Surrogate-model predictions for known or invented materials (not calculations)

BaCaAu3 (Cmcm) | ML-r²SCAN, quasi-harmonic to first order | mean linear thermal expansion at 300 K by r2SCAN 18 10⁻⁶/K
KAgTe (P4/nmm), (001) surface | ML-r²SCAN+rVV10 | ionization potential 2.6 eV
monoclinic YCu₂ScS₄ (P2/m, monoclinic) | ML-r2SCAN | hole mass 0.8 m_e
VPt₂/InAs(110) Schottky junction | ML-r2SCAN | interface energy 0.9 J/m²
double-layer MgCu₃Cl₂(OH)₆ | ML-r²SCAN+rVV10 (remark: this method failed a lab check) | work of separation 0.74 J/m²
monoclinic Y₃W₃Mo₂O₂₀ (C2/c, monoclinic) | ML-r²SCAN+U | bulk modulus 59 GPa
monoclinic Au₂NpBr₆ (P2₁/c, monoclinic) | ML-r²SCAN+rVV10 | hole mass 5 m_e
PdSn₃/ZnO(0001̄) Schottky junction | ML-r2SCAN | interface energy 0.9 J/m²